Surrogate-model predictions

Crystal  Space group  System  Method  Result
GaN (gallium nitride)  -  complex formed by substitutional Ca on the Ga site and substitutional C on the N site  ML-estimated HSE  Eb (neutral defects, > 0 is attractive) 0.76 eV
zinc-blende GeSi  F-43m  complex formed by vanadium at an interstitial site and F at an interstitial site, ordered arrangement of the alloy atoms  ML-estimated HSE  Eb (neutral defects, > 0 is attractive) 1.69 eV
beta-gallium oxide  C2/m  complex formed by K at an interstitial site and substitutional S on the O site  estimated HSE  Eb (Fermi level at the host's own trapped hole's level, > 0 is attractive) -1.14 eV
Si2N2O  Cmc21  vacancy of N next to interstitial Na  surrogate HSE  Eb (neutral defects, > 0 is attractive) 4.44 eV
h-BN  P63/mmc  B on N's site next to interstitial Cu  ML-HSE  Eb (neutral defects, > 0 is attractive) 3.92 eV
cubic Y2O3  Ia-3  Ti on Y's site next to a vacancy of O  estimated HSE  Eb (neutral defects, > 0 is attractive) 0.34 eV
bromellite (beryllium oxide)  -  complex formed by K at an interstitial site and substitutional Mo on the Be site  ML-predicted HSE  Eb ((Mo_Be-K_i)¹⁻ from Mo_Be²⁻ + K_i¹⁺, > 0 is attractive) 2.5 eV
monoclinic ZrO2  P21/c  Nb on Zr's site next to P on O's site  ML-HSE  Eb ((Nb_Zr-P_O)²⁻ from Nb_Zr¹⁻ + P_O¹⁻, > 0 is attractive) 0.18 eV
3C-SiC  F-43m  Ga on Si's site next to a vacancy of C  ML-predicted HSE  Eb (neutral defects, > 0 is attractive) 3.01 eV
diamond (carbon)  -  complex formed by vanadium at an interstitial site and H at an interstitial site  ML-predicted HSE  Eb ((H_i-vanadium_i)¹⁺ from H_i⁰ + vanadium_i¹⁺, > 0 is attractive) 2.91 eV
β-silicon nitride  -  complex formed by substitutional O on the N site and substitutional Ca on the Si site  ML-estimated HSE  Eb (neutral defects, > 0 is attractive) 5.15 eV
Si (silicon)  -  complex formed by substitutional Sb and substitutional Cl  surrogate HSE  Eb ((Cl_Si-Sb_Si)²⁺ from Cl_Si¹⁺ + Sb_Si¹⁺, > 0 is attractive) 0.56 eV
Ge (germanium)  -  complex formed by H at an interstitial site and Cu at an interstitial site  ML-predicted HSE  Eb ((Cu_i-H_i)⁰ from Cu_i¹⁺ + H_i¹⁻, > 0 is attractive) 1 eV
ZnSe (zinc selenide)  -  complex formed by substitutional Ga on the Se site and substitutional Ga on the Se site  ML-HSE  Eb ((Ga_Se-Ga_Se)⁰ from Ga_Se⁰ + Ga_Se⁰, > 0 is attractive) 1.08 eV
monoclinic hafnium oxide  -  complex formed by substitutional W on the Hf site and substitutional K on the Hf site  ML-HSE  Eb ((K_Hf-W_Hf)²⁺ from K_Hf⁰ + W_Hf²⁺, > 0 is attractive) 0.33 eV
GaAs (gallium arsenide)  -  complex formed by substitutional P on the As site and antisite Ga on the As sublattice  ML-HSE  Eb (Fermi energy at the conduction band edge, > 0 is attractive) 0.07 eV
rhombohedral perovskite lanthanum aluminate  -  complex formed by substitutional Mg on the Al site and substitutional Ge on the Al site  estimated HSE  Eb (neutral defects, > 0 is attractive) 4.9 eV
zinc-blende GaP  F-43m  As on P's site next to a vacancy of Ga  estimated HSE  Eb ((As_P-V_Ga)²⁻ from As_P⁰ + V_Ga²⁻, > 0 is attractive) 0.48 eV
InGaZnO4 (IGZO)  P2/m  complex formed by substitutional Sn on the In site and substitutional Na on the In site, ordered arrangement of the alloy atoms  estimated HSE  Eb (neutral defects, > 0 is attractive) 2.91 eV
AlN (aluminum nitride)  -  complex formed by Cr at an interstitial site and substitutional Si on the Al site  estimated HSE  Eb ((Si_Al-Cr_i)¹⁺ from Si_Al¹⁺ + Cr_i⁰, > 0 is attractive) 0.41 eV
rutile tin dioxide  P42/mnm  complex formed by substitutional P on the O site and substitutional Fe on the Sn site  ML-estimated HSE  Eb ((Fe_Sn-P_O)⁵⁺ from Fe_Sn⁰ + P_O⁵⁺, > 0 is attractive) 1.1 eV
tungstenite (tungsten disulfide)  P63/mmc  complex formed by substitutional Si on the W site and substitutional Mo on the W site  surrogate HSE  Eb (neutral defects, > 0 is attractive) -0.18 eV
InP (indium phosphide)  -  complex formed by F at an interstitial site and substitutional Mg on the In site  ML-estimated HSE  Eb ((Mg_In-F_i)²⁻ from Mg_In¹⁻ + F_i¹⁻, > 0 is attractive) -0.13 eV
corundum (alumina)  -  complex formed by Cr at an interstitial site and substitutional Fe on the Al site  ML-estimated HSE  Eb (neutral defects, > 0 is attractive) 2.52 eV
MgO  Fm-3m  Ge on Mg's site next to Y on Mg's site  ML-estimated HSE  Eb ((Ge_Mg-Y_Mg)¹⁺ from Ge_Mg⁰ + Y_Mg¹⁺, > 0 is attractive) 0.23 eV
ZnO (zinc oxide)  -  complex formed by F at an interstitial site and substitutional N on the O site  estimated HSE  Eb ((N_O-F_i)²⁺ from N_O³⁺ + F_i¹⁻, > 0 is attractive) 2.26 eV
zircon-type hafnium silicate  -  complex formed by substitutional Mn on the Si site and substitutional C on the O site  surrogate HSE  Eb ((C_O-Mn_Si)⁶⁺ from C_O⁶⁺ + Mn_Si⁰, > 0 is attractive) 1.91 eV
Cu2O (cuprous oxide)  Pn-3m  complex formed by substitutional Mg on the Cu site and substitutional Hf on the Cu site  ML-estimated HSE  Eb (neutral defects, > 0 is attractive) -1 eV
AlAs (aluminum arsenide)  -  complex formed by an As vacancy and substitutional Ti on the Al site  estimated HSE  Eb (neutral defects, > 0 is attractive) 1.23 eV
rutile germanium dioxide  P42/mnm  complex formed by Cr at an interstitial site and a Ge vacancy  ML-HSE  Eb (Fermi energy at the valence band edge, > 0 is attractive) 2.74 eV
C-type scandium oxide  -  complex formed by Cr at an interstitial site and substitutional C on the Sc site  ML-HSE  Eb (Fermi energy at mid-gap, > 0 is attractive) 1.2 eV
fluorite ceria  -  complex formed by Be at an interstitial site and substitutional Ga on the Ce site  surrogate HSE  Eb (neutral defects, > 0 is attractive) 3.57 eV